* SrCr2O6 (P-31m): ML-r2SCAN hole density-of-states effective mass 5 m_e